ML estimates for materials that may not exist (not simulated directly)

| Crystal | Method | Interfacial energy γ [J m⁻²] |
|---|---|---|
| TiPt8/diamond (111) contact | ML-r2SCAN | 3.4 |
| BeAu on SiGe(001) | ML-r2SCAN | 0.9 |
| Zr2Si on O-terminated diamond(001) | ML-r2SCAN | -4.7 |
| Pd3Sn/GaAs (100) contact | ML-r2SCAN | 0.6 |
| Ho on c-BN(110) | ML-r2SCAN | 0.9 |
| TiCu2Al/InP (100) contact | ML-r2SCAN | 0.5 |
| Mo3Si/AlGaN2 (000-1) contact | ML-r2SCAN | 1.7 |
| ScNiSi/AlP (001) contact | ML-r2SCAN | 0.5 |
| ScGa/GaN (0001) contact | ML-r2SCAN | -0.2 |
| PdSn/6H-SiC (0001) contact | ML-r2SCAN | 1.7 |
| ScAg/Ge (110) contact | ML-r2SCAN | -1.0 |
| Rh2Si/CdS (000-1) contact | ML-r2SCAN | 1.2 |
| ScNiGa2/InAs (100) contact | ML-r2SCAN | 0.3 |
| VB2/AlP (001) contact | ML-r2SCAN | 1.7 |
| La on InAlAs2(110) | ML-r2SCAN | -3.3 |
| Pt7Cu/α-Ga2O3 (0001) contact | ML-r2SCAN | 1.7 |
| Ti5Ge3 on Si(111), with segregated As | ML-r2SCAN | 0.5 |
| TaB on Ge(111) | ML-r2SCAN | 1.9 |
| Sc5Sn3/InAlP2 (110) contact | ML-r2SCAN | -0.7 |
| Ta3Sn/SiGe (110) contact | ML-r2SCAN | 0.6 |
| NbIr3/Ge (111) contact | ML-r2SCAN | 1.1 |
| PdGa5/Ga2AsSb (001) contact | ML-r2SCAN | 0.5 |
| Yb on O-terminated diamond(110) | ML-r2SCAN | -3.6 |
| TiC on Si(001), with segregated Se | ML-r2SCAN | 1.0 |